| Compound | Space group | Functional | Remark | Result |
|---|---|---|---|---|
| amorphous Ga36Si36W20Zn8 oxide | - | ML-r2SCAN with HSE06's shift | a learned potential made the glass; this method failed a lab check | estimated Tauc gap 4.53 eV |
| Ti4AlB4 | Immm, #71 | ML-DFT-r2SCAN | - | estimated band gap 0.00 eV |